Within ML-r²SCAN, BaIn2O4 (Imma) is found to have a hole mass parallel to the c-axis of 2.56 mₑ.